Surrogate-model predictions

## Pbcn Mo2C(010) on top of I-42d CuInSe2(101)
estimated r2SCAN+rVV10 results
remark: this method failed a lab check: work of separation
work of separation: 2.38 J/m²

## P63/mmc SrCuAs(10-10) on top of Pca21 PtGeSe(010)
estimated r2SCAN+rVV10 results
work of separation: 1.04 J/m²